A fitted model's guesses for known or invented materials (not simulated directly)

[ML-r2SCAN] rhombohedral Sc4IrCu3 (R-3m, no. 166): imaginary relative permittivity (2nk) at 633 nm = 9.9
[ML-r2SCAN] trigonal Ga6Fe21Pd2Rh7 (P3, no. 143): imaginary relative permittivity (2nk) at 633 nm = 23.0
[ML-r2SCAN] MnPd7Au4 (P-1): imaginary relative permittivity (2nk) at 633 nm = 19.3
[ML-r2SCAN] tetragonal La2TaIr3Si4 (P-4m2, no. 115): imaginary relative permittivity (2nk) at 633 nm = 16.2
[ML-r2SCAN] Ba2La2Y4PdRh (Amm2): imaginary relative permittivity (2nk) at 633 nm = 15.4
[ML-r2SCAN] HfTiGaC (P-3m1): imaginary relative permittivity (2nk) at 633 nm = 18.9
[ML-r2SCAN] monoclinic Ti6Ir5Ga (C2/m, no. 12): imaginary relative permittivity (2nk) at 633 nm = 29.4
[ML-r2SCAN] HfMnSb (P4/nmm): imaginary relative permittivity (2nk) at 633 nm = 18.5
[ML-r2SCAN] tetragonal Ca2Pt4As3 (I-4m2, no. 119): imaginary relative permittivity (2nk) at 633 nm = 15.1
[ML-r2SCAN] hexagonal LaPd2Hf (P6_3/mmc, no. 194): imaginary relative permittivity (2nk) at 633 nm = 12.1
[ML-r2SCAN] Mg2InAl3 (R3): imaginary relative permittivity (2nk) at 633 nm = 26.0
[ML-r2SCAN] monoclinic Y4RuPt (C2/c, no. 15): imaginary relative permittivity (2nk) at 633 nm = 15.4